Estimates for ideal, clean interfaces

{"compound": "tetragonal CuAu(001)/cubic LaSn₃(100)", "method": "ML-estimated r2SCAN+rVV10", "interface separation energy [J/m²]": 2.42}